About these data: all values are estimated by a machine-learned model of the named method and are neither calculated nor measured. Some random noise has been added.

Surrogate HSE06 hybrid DFT | the ruthenium–boron complex (Ru$_{\mathrm{i}}$–B$_{\mathrm{i}}$) in zinc-blende GaAs (F-43m) | binding energy (positive if they attract) (between neutral defects) | 2.4 eV
For a complex of a substitutional Ca impurity at the Ti site and a substitutional Fe impurity at the Ti site in anatase TiO2, the association energy for neutral pair from neutral constituents (> 0 is attractive) expected from surrogate HSE06 hybrid DFT is -0.1 eV.
Surrogate HSE06 hybrid DFT predicts the association energy for neutral defects (positive = bound) for a C–Hf defect pair (C(O)–Hf(Y)) in C-type yttrium oxide to be 3.49 eV.
In the surrogate HSE06 hybrid DFT description of the B_Sn-Be_Sn complex in α-stannous oxide, the binding energy (positive if they attract) (between neutral defects) is about 0.84 eV.
As for the complex formed by bromine at the oxygen position and silicon at the gallium position in monoclinic Ga2O3, the association energy (positive = bound) for neutral pair from neutral constituents with surrogate HSE06 hybrid DFT comes out at 0.3 eV.
For O on C's site next to interstitial N in 3C-SiC (F-43m), surrogate HSE06 hybrid DFT gives the association energy (positive = bound) for neutral defects as about 3.0 eV.
In this work, the complex binding energy (neutral defects, energy released on pairing) for the beryllium–palladium complex (Be_{Ga}–Pd_{i}) in gallium monophosphide at the surrogate HSE06 hybrid DFT level is about 1.2 eV.
For reference, the surrogate HSE06 hybrid DFT pairing energy (neutral pair from neutral constituents, energy released on pairing) for a H–Ta defect pair (H_N–Ta_i) in zincblende BN is 7.4 eV.
This section concerns a Ru(Ga)-O(Sb) pair in zinc-blende GaSb (F-43m, No. 216), whose E_bind (neutral defects, energy released on pairing) in surrogate HSE06 hybrid DFT is 0.4 eV.
For substitutional antimony on the oxygen site complexed with substitutional vanadium on the tin site in α-stannous oxide, the binding energy (positive if they attract) (between neutral defects) expected from surrogate HSE06 hybrid DFT is about 0.71 eV.
At the surrogate HSE06 hybrid DFT level, the binding energy (neutral pair from neutral constituents, > 0 is attractive) for the Ag–O complex (Ag(i)–O(Te)) in cubic zinc telluride is 0.58 eV.
